Surrogate-model predictions for materials that may not exist

According to ML-r2SCAN meta-GGA, a film of YTe on Ge(100) has an interfacial energy of 0.10 J m-2. At the ML-r2SCAN meta-GGA level, Ni2Si on Cd2SeTe(001) shows an interfacial energy of 1.48 J m-2. At the ML-r2SCAN meta-GGA level, HfIr3 on Cd2SeTe(110) shows an interfacial energy of 1.09 J m-2. According to ML-r2SCAN meta-GGA, LaPt2 on AlGaN2(000-1) has an interfacial energy of 1.50 J m-2. At the ML-r2SCAN meta-GGA level, a film of RuSb on AlGaN2(10-10) shows an interfacial energy of 2.04 J m-2. At the ML-r2SCAN meta-GGA level, a film of Hf3Si2 on H-terminated diamond(111) shows an interfacial energy of 1.07 J m-2. According to ML-r2SCAN meta-GGA, a film of Ta2Ni on Ge(110) has an interfacial energy of 0.73 J m-2. At the ML-r2SCAN meta-GGA level, Ti3Cu4 on InGaP2(001) shows an interfacial energy of -0.85 J m-2. At the ML-r2SCAN meta-GGA level, a film of GdSi2 on SiGe(100) shows an interfacial energy of 0.49 J m-2. According to ML-r2SCAN meta-GGA, a film of MoP on AlP(001) has an interfacial energy of 1.54 J m-2. At the ML-r2SCAN meta-GGA level, a film of Yb on AlN(10-10) shows an interfacial energy of 1.29 J m-2. At the ML-r2SCAN meta-GGA level, a film of VRh3 on InGaAs2(001) shows an interfacial energy of 0.60 J m-2. At the ML-r2SCAN meta-GGA level, InBi on InP(001) shows an interfacial energy of 0.47 J m-2. According to ML-r2SCAN meta-GGA, a film of YCu5 on AlGaAs2(110) has an interfacial energy of 0.33 J m-2. According to ML-r2SCAN meta-GGA, NbNi3 on Si(111) has an interfacial energy of -0.17 J m-2. According to ML-r2SCAN meta-GGA, CrP2 on Ga2AsSb(110) has an interfacial energy of 1.20 J m-2.